Estimates, from a fitted model

Columns: ML-estimated atomic volume [Å³ per atom]; ML-estimated highest zone-centre phonon frequency [cm⁻¹]; ML-estimated Debye temperature Θ_D [K]
Mn3Fe4P6H12O30: 10.0 2693 480
HoCuPd2: 16.5 201 290
TaTeI6C2Cl5: 33 1018 120
Cd4Lu5Si10: 19.0 368 330
Cu3PS1.68Se2.32: 19.2 455 290
Cs2H5C6SBrO5: 15.0 3141 200
Ir4Sn12I: 23 209 230
ScB2P2: 13.0 810 680
Rb2PCl6: 28 435 170
KCrGaP2O10: 13.9 1238 380
FePb2S5Cl3O9: 17.9 975 230
In2Rh3Se2: 18.6 272 260
Ge2Mo5: 15.1 289 510
rhombohedral ScAuB2O6 (R-3, #148): 10.3 1221 490
monoclinic Ga2TeMoH2S9 (P2_1/m, #11): 22 1324 220
F12PbC4N2Cl4: 16.9 1824 170
HgH2CS5Cl: 19.1 2268 170
MgMnAs2PtO9: 12.5 886 400
In2C4Re2H16N2O7: 10.5 2995 270
SmGdTl: 29 134 180
LaO0.71F0.29FeSb: 20 439 270
Ti7Nb3B7N3: 10.4 762 810
Ho6Ti6ZnO20F4: 11.8 806 460
BaLiAs: 27 333 260